Estimates, from a fitted model

ML-estimated energy gap [electron volts]
Zn0.7Cd0.3Se (I-42m) is 2.26
Ga$_{7}$Sb$_{3}$As$_{4}$ is 0.78
Na$_{3}$SrMnN$_{3}$ is 0.92
SrHo2NiO5 is 2.56
Mg2SnSe3.97S0.03 is 1.75
Nd$_{0.8}$B$_{0.2}$FePO is 0.37
Sr$_{2}$Si$_{3}$Ag is 0.36
CdS$_{0.9}$Se$_{0.1}$ is 2.27
Rb2SrNb2Se11 is 1.48
Ca$_{0.99}$Eu$_{0.01}$Al$_{2}$S$_{4}$ is 4.75
Sn0.97Sb0.03S is 1.10
ErIn₂.₉₇Bi₀.₀₃S₆ is 1.31
Sb0.5As0.5PPd (Cc) is 0.42
Sm$_{2}$ZrS$_{5}$ is 1.65
Sn$_{0.9}$Co$_{0.1}$S$_{2}$ is 1.81
Cs₂F₆InRb (#225) is 7.67